{"formula": "Si0.67Ti0.17Sr0.16O1.48N0.24 glass", "xc": "an ML model of a learned potential", "density [g/cc]": 2.95}
{"formula": "RhGa2Be3", "sg": "#123", "case": "(101) slab", "xc": "ML-DFT-r2SCAN", "specific surface energy [J/m^2]": 1.20}
{"formula": "1L-InSe supported on Ru(10-11)", "xc": "ML-r2SCAN+rVV10", "unrelaxed work of separation W_sep [J/m^2]": 3.56}
{"formula": "HfNpVO6", "sg": "#1", "case": "paired V-on-Np and Np-on-V antisites, charge: 0", "xc": "ML-r2SCAN+U", "site-exchange energy for two neighboring atoms [eV]": 1.23}